Q: What does ML-r2SCAN+rVV10 with HSE06 band edges give for CaO(100) (Fm3̄m) on top of La₂Zr₂O₇(110) (Fd3̄m)?
A: The valence offset (film less substrate) is 0.73 eV.

Q: What does ML-r2SCAN+rVV10 with HSE06 band edges give for ZnS(110) (F4̄3m) on top of MoSe₂(0001) (P6₃/mmc)?
A: The valence offset (film less substrate) is -1.38 eV.

Task: estimate the ML-r2SCAN+rVV10 with HSE06 band edges result for I41/a SrZnF4(112) on P42/nmc Zn3P2(100), fit 2.
Answer: valence offset (film less substrate) -5.52 eV

Task: estimate the ML-r2SCAN+rVV10 with HSE06 band edges result for PbS(100) (Fm3̄m) on top of YAlO₃(110) (Pnma).
Answer: valence offset (film less substrate) 3.36 eV